Output of a DFT surrogate for possibly hypothetical materials:

| compound | space group | system | theory | result |
|---|---|---|---|---|
| monoclinic Al(OH)₂N·2H₂O | C2/c | - | ML-r2SCAN+rVV10 | hole eff. mass 9.8 m₀ |
| triclinic CdH₃₀C₂₀N₁₀Cl₂O₁₀ | P1 | - | ML-r2SCAN meta-GGA | hole eff. mass 12.2 m₀ |
| orthorhombic Fe₂SrN₂ | Ibam | - | ML-r2SCAN meta-GGA | hole eff. mass 1.08 m₀ |
| ZrAsO3 | R-3m | - | ML-r2SCAN+rVV10 | hole eff. mass 1.29 m₀ |
| MgHfCl6 | C2/c | - | ML-r2SCAN+U+rVV10 | hole eff. mass 3.3 m₀ |
| monoclinic CuPa₂La₂Rb₄Se₁₀ | P2/m | - | ML-r2SCAN+rVV10 | hole eff. mass 27.5 m₀ |
| monoclinic Rb₄Br₃F | P2/c | - | ML-r2SCAN+rVV10 | hole eff. mass 5.4 m₀ |
| Ag8Cd4SnSi3S16 | P1 | carriers: holes | ML-HSE06 with spin-orbit coupling where it matters, averaged at 300 K, over all directions | avg. mh* at the HSE06 level 1.50 m₀ |
| rhombohedral SnGdSbSe₆ | R3 | - | ML-r2SCAN meta-GGA | hole eff. mass 1.09 m₀ |
| cubic Pb₂SrTeSe₂ | P4₃32 | - | ML-r2SCAN+rVV10 | hole eff. mass 0.44 m₀ |
| cubic CdCa₃F₈ | Pm3̄m | - | ML-r2SCAN meta-GGA | hole eff. mass 2.90 m₀ |
| tetragonal BaLiAs | P4/nmm | - | ML-r2SCAN+rVV10 | hole eff. mass 0.47 m₀ |
| triclinic Cr₂AlMnGe₂S₁₀ | P1̄ | - | ML-r2SCAN+U | hole eff. mass 3.07 m₀ |
| monoclinic C₁₀H₁₃ClN₂O₄ | P2₁ | - | ML-r2SCAN+rVV10 | hole eff. mass 8.7 m₀ |
| triclinic Bi₄CrMn₃Ca₈Se₂₀ | P1 | - | ML-r2SCAN meta-GGA | hole eff. mass 3.4 m₀ |
| orthorhombic Ba₃O₂Te | Immm | - | ML-r2SCAN+rVV10 | hole eff. mass 0.73 m₀ |
| LuV(PO4)2 | C2 | - | ML-r2SCAN+U | hole eff. mass 12.3 m₀ |
| monoclinic S₄H₁₄Cl₄P₂Pd | P2₁/c | - | ML-r2SCAN+rVV10 | hole eff. mass 6.2 m₀ |
| tetragonal Mg₂Na₂Si₅N₁₀ | I4₁md | - | ML-HSE06 with spin-orbit coupling where it matters, averaged at 300 K, over all directions | avg. mh* at the HSE06 level 1.98 m₀ |
| monoclinic Nb₂BiO₇ | P2₁/c | - | ML-r2SCAN meta-GGA | hole eff. mass 5.1 m₀ |
| monoclinic Ra₆TeSe₂S₃ | C2/m | - | ML-r2SCAN+rVV10 | hole eff. mass 1.05 m₀ |
| Mg5Hf3Si2O15 | Cm | - | ML-r2SCAN meta-GGA | hole eff. mass 4.8 m₀ |
| monoclinic B₁₂H₁₂FeO₆ | P2₁/c | - | ML-r2SCAN+rVV10 | hole eff. mass 29.0 m₀ |
| MgTc2NiF12 | R-3 | - | ML-r2SCAN+U | hole eff. mass 20.9 m₀ |
| rhombohedral Cu₃Na₂CsP₂ | R3̄m | - | ML-r2SCAN meta-GGA | hole eff. mass 0.55 m₀ |
| monoclinic FeCaSeS | C2/m | - | ML-r2SCAN+rVV10 | hole eff. mass 5.7 m₀ |
| monoclinic ordered K₁.₅Na₀.₅ZnSn | Pm | - | ML-r2SCAN meta-GGA | hole eff. mass 0.87 m₀ |
| rhombohedral Sc₂CeK₂Se₆ | R3̄ | - | ML-r2SCAN+rVV10 | hole eff. mass 1.32 m₀ |
| tetragonal CuNa₂Cs₄Si₂O₈ | P4₂/mnm | - | ML-r2SCAN meta-GGA | hole eff. mass 20.6 m₀ |
| Y4Al2O9 | Pbcn | - | ML-r2SCAN meta-GGA | hole eff. mass 6.6 m₀ |
| orthorhombic AlRbGe₃O₈ | I222 | - | ML-r2SCAN meta-GGA | hole eff. mass 7.2 m₀ |
| cubic Cu₃Tb₃Sb₄ | I4̄3d | - | ML-r2SCAN meta-GGA | hole eff. mass 0.89 m₀ |